Machine-learning estimates, not calculations

{"formula": "HfH2 (101)/Au (100) stack", "xc": "ML-r2SCAN+rVV10", "work of separation [J m-2]": 2.89}
{"formula": "YGe3 (001)/CaAgP (10-10) stack", "xc": "ML-r2SCAN+rVV10", "remark": "this method failed a lab check: work of separation", "work of separation [J m-2]": 1.84}